Within ML-r2SCAN, Pd$_{12}$Ca$_2$Ge$_7$ (P$\bar{6}$) is found to have an imaginary part of the interband dielectric function at 1.25 eV of 31.6.

Sn$_2$GaPdBa (P4/nmm) was studied in ML-r2SCAN, where its imaginary part of the interband dielectric function at 1.25 eV equals 23.6.